Machine-learning estimates, not calculations

crystal  functional  remark  W$_{sep}$ [J/m^2]
film of cubic V$_{3}$Ge(100) on monoclinic HgCdO$_{2}$(100)  ML-predicted r2SCAN+rVV10  this method failed a lab check: work of separation  3.9
Fm-3m La(111) on Fm-3m TaC(100)  ML-predicted r2SCAN+rVV10  -  2.5
film of hexagonal C(0001) on orthorhombic BaAg$_{2}$(011)  ML-predicted r2SCAN+rVV10  -  0.6
film of cubic Cs(100) on tetragonal NbRu(110)  ML-predicted r2SCAN+rVV10  -  0.8
film of cubic KTaO$_{3}$(110) on orthorhombic CaZrO$_{3}$(100)  ML-predicted r2SCAN+rVV10  -  3
film of rhombohedral SrSn$_{2}$As$_{2}$(0001) on cubic Ir(111)  ML-predicted r2SCAN+rVV10  -  2.2
film of tetragonal Ga$_{2}$AsP(100) [zincblende (110)] on orthorhombic Bi$_{2}$SiO$_{5}$(100)  ML-predicted r2SCAN+rVV10  -  1.3
F-43m CdS(110) on P63mc BeO(10-10)  ML-predicted r2SCAN+rVV10  -  0.4
film of tetragonal Ba$_{2}$Nb$_{5}$O$_{9}$(001) on cubic NaBr(100)  ML-predicted r2SCAN+rVV10  this method failed a lab check: work of separation  1
Sc(0001)/rutile-structured TiO$_{2}$(100) stack  ML-predicted r2SCAN+rVV10  this method failed a lab check: a work of adhesion's change between two substrates  2.6
film of cubic RuAl(100) on tetragonal WO$_{3}$(001)  ML-predicted r2SCAN+rVV10  this method failed a lab check: work of separation  1.6
film of cubic CoSi$_{2}$(111) on rhombohedral RbLaSe$_{2}$(0001)  ML-predicted r2SCAN+rVV10  this method failed a lab check: work of separation  0.4
film of orthorhombic K$_{2}$PtS$_{2}$(001) on hexagonal CdSe(11$\bar{2}$0)  ML-predicted r2SCAN+rVV10  -  0.3
P6/mmm SrAg5(10-10) on Pnma MgB4(001)  ML-predicted r2SCAN+rVV10  this method failed a lab check: work of separation  2.7
film of hexagonal Ti$_{3}$AlC$_{2}$(0001) on orthorhombic SrCO$_{3}$(001)  ML-predicted r2SCAN+rVV10  this method failed a lab check: work of separation  1
film of cubic HoMg(110) on orthorhombic BaCO$_{3}$(101)  ML-predicted r2SCAN+rVV10  this method failed a lab check: work of separation  1.1
film of tetragonal W$_{5}$Si$_{3}$(100) on tetragonal TaAs(103)  ML-predicted r2SCAN+rVV10  -  2.3
C2/m MnPS3(001) on P63/mmc ScAl3C3(0001)  ML-predicted r2SCAN+rVV10  -  1.2
film of cubic ThSe(100) on orthorhombic SrHfO$_{3}$(010)  ML-predicted r2SCAN+rVV10  this method failed a lab check: work of separation  1.5
film of orthorhombic CoGe$_{2}$(111) on cubic Ge(110)  ML-predicted r2SCAN+rVV10  this method failed a lab check: work of separation  1.7
film of tetragonal NbPd$_{3}$(112) on cubic CoSi$_{2}$(111)  ML-predicted r2SCAN+rVV10  -  3.6
film of hexagonal WC(10$\bar{1}$0) on cubic YbPd(110)  ML-predicted r2SCAN+rVV10  -  3
film of cubic TiC(100) on cubic MgSe$_{2}$(100)  ML-predicted r2SCAN+rVV10  this method failed a lab check: work of separation  0.6
film of orthorhombic Ca$_{2}$SnO$_{4}$(101) on orthorhombic CaZrO$_{3}$(100)  ML-predicted r2SCAN+rVV10  -  1.4
P63/mmc Lu(0001) on Pm-3n V3Ge(111)  ML-predicted r2SCAN+rVV10  -  3.7
film of hexagonal YCu$_{5}$(0001) on tetragonal Ca$_{2}$ZnN$_{2}$(001)  ML-predicted r2SCAN+rVV10  this method failed a lab check: work of separation  1.3
film of cubic YIr$_{2}$(100) on rhombohedral Ti$_{5}$Al$_{2}$C$_{3}$(0001)  ML-predicted r2SCAN+rVV10  -  4.6
film of TiSi$_{2}$(111) [Fddd] on orthorhombic Pd$_{2}$B(101)  ML-predicted r2SCAN+rVV10  -  2.7
film of orthorhombic Sc$_{2}$Te$_{3}$(001) on rhombohedral NaYS$_{2}$(10$\bar{1}$4)  ML-predicted r2SCAN+rVV10  -  0.5
P6/mmm MgB2(10-10) on P42/nmc HfO2(101)  ML-predicted r2SCAN+rVV10  this method failed a lab check: work of separation  2.4
film of tetragonal TiGa$_{3}$(101) on hexagonal Ru$_{7}$B$_{3}$(10$\bar{1}$0)  ML-predicted r2SCAN+rVV10  -  4.2
film of cubic TiN(100) on monoclinic TaS$_{3}$(10$\bar{1}$)  ML-predicted r2SCAN+rVV10  -  0.8